Values estimated by a neural network

Calculations on LaBiH6 (Amm2) with ML-r2SCAN shifted to the HSE06 gap yield a long-wavelength birefringence of 0.207.
Calculations on Rb3Cr2H9 (P63/mmc) with ML-r2SCAN shifted to the HSE06 gap yield a long-wavelength birefringence of 0.058.